Machine-learning estimates, not calculations

ML-predicted HSE06 predicts that Ti on Hf's site next to interstitial Na in monoclinic HfO2 has a binding energy (positive if they attract) (Ti_Hf(-2) + Na_i(+1) → Ti_Hf–Na_i(-1)) of 1.12 eV.

ML-predicted HSE06 gives the Mg-on-Ga substitution paired with the H_i defect at nearest-neighbour distance in wurtzite GaN an equilibrium binding energy at the conduction band's bottom of 0.38 eV.